ML-r2SCAN+rVV10 predicts that TeSeO4 (C2/c, monoclinic) has a predicted least direct gap with spin-orbit coupling of 3.0 eV.
ML-r2SCAN shifted to the HSE06 gap predicts that Cu2CdSiSeS3 (Cm, monoclinic) has an onset of direct absorption at 10 per μm of 3.3 eV.
ML-r2SCAN+rVV10 gives the Gd-V compound GdV (Fm-3m, cubic) a reflectance (650 nm) of 51 %.
ML-DFT (r2SCAN) predicts that CaAg6Br8 (R-3) has an electron Frohlich coupling of 1.9.